formula; space group; system; method; lattice thermal conductivity of a polycrystal with 100 nm grains [W m⁻¹ K⁻¹]
KNd(SO4)2; P-1; at 300 K; ML-DFT (r2SCAN); 1.1
tetragonal MnVAsO₆; P4₂nm; at 300 kelvin; ML-r²SCAN+U; 11
monoclinic ReS₃I; P2₁/c; at 300 kelvin; ML-r²SCAN+rVV10; 0.9
triclinic Sm₂(SeS₃)₃; P1̄; at 300 kelvin; ML-DFT (r2SCAN); 0.7
monoclinic CdAl₃Sb₅; P2₁; at 300 kelvin; ML-r²SCAN+rVV10; 2.0
monoclinic Ba₂SrBi₂; C2/m; at 300 kelvin; ML-r²SCAN+rVV10; 0.5
Rb2NiTe2; Immm; at 300 K; ML-r²SCAN+rVV10; 1.4
monoclinic CrP₄PbO₁₂; P2₁/m; at 300 kelvin; ML-r²SCAN+U; 1.0
SrCoSn2O6; R3m; at 300 K; ML-r²SCAN+U; 3.4
triclinic ZrZn₇B₂N₈; P1; at 300 kelvin; ML-DFT (r2SCAN); 5
orthorhombic YSi₃N₅; P2₁2₁2₁; at 300 kelvin; ML-DFT (r2SCAN); 2.8
trigonal Sr₂ZnF₆; P3̄m1; at 300 kelvin; ML-DFT (r2SCAN); 1.4
triclinic BaIr₆O₁₃; P1̄; at 300 kelvin; ML-DFT (r2SCAN); 6
Lu2CuAlS5; Cmc21; at 300 K; ML-DFT (r2SCAN); 1.4
hexagonal SiN; P6̄m2; at 300 kelvin; ML-DFT (r2SCAN); 62
orthorhombic GaCuO₃; Pna2₁; at 300 kelvin; ML-r²SCAN+U; 5
Ca2Y2Te2S3; C2/m; at 300 K; ML-r²SCAN+rVV10; 2.8
tetragonal Sr₉Ge₄O; I4/m; at 300 kelvin; ML-DFT (r2SCAN); 0.7
trigonal CsKZn₂As₂; P3̄m1; at 300 kelvin; ML-r²SCAN+rVV10; 2.2
orthorhombic SrBi₂Sb₂O₉; Cmc2₁; at 300 kelvin; ML-DFT (r2SCAN); 1.5
trigonal Cr₂UO₆; P3̄1m; at 300 kelvin; ML-r²SCAN+U; 12
Zn2SiTe4; I-42m; at 300 K; ML-DFT (r2SCAN); 2.7
monoclinic Ra₂Cu₂Cd₂S₅; C2/m; at 300 kelvin; ML-DFT (r2SCAN); 0.9
CoV2O6; C2/m; at 300 K; ML-r²SCAN+U; 3.9